$\mathrm{K_{i}}$ in K$_2$Si$_2$H$_7$ [R3] was studied in ML-DD-RSH-CAM (remark: further charges may be stable), where its (0/+) donor level above the valence band equals 4.80 eV.

the junction between AlSb$_{0.4375}$As$_{0.5625}$ and GaSb, pseudomorphic on GaAs(001) was studied in ML-HSE06 with spin–orbit coupling (remark: this method failed a lab check), where its conduction band discontinuity ΔE$_c$ (positive if higher in GaSb) equals 0.19 eV.

Within ML-r²SCAN, TiNbAuAl [Pmmm] is found to have a Drude plasma energy ħΩ_p of 4.27 eV.

Within ML-r²SCAN, Ca$_4$CuP$_3$ [P6$_3$/mmc] (temperature: 300 K) is found to have a phonon thermal conductivity of the isotopically pure crystal of 3.4 W/mK.

Mn$_2$ZnCrSb$_2$O$_{11}$ [Fdd2] was studied in ML-r²SCAN+U, with HSE06's ε∞, where its static k value equals 14.9.

Within ML-r²SCAN+U+rVV10, CsCoSe$_2$ [P2$_1$/c] is found to have a bulk elastic modulus of 22.3 GPa.

Within ML-r²SCAN+rVV10, Cm ScAl3N4(010) [wurtzite (11-20)] on P63mc ZnO(0001)A (remark: this method failed a lab check) is found to have an interfacial work of separation of 3.11 J m⁻².

$\mathrm{Pd_{i}}$ in Ba$_3$PdHf$_2$O$_9$ [P-3m1] was studied in ML-DD-RSH-CAM (remark: further charges may be stable), where its (0/+) donor level above the valence band equals 3.18 eV.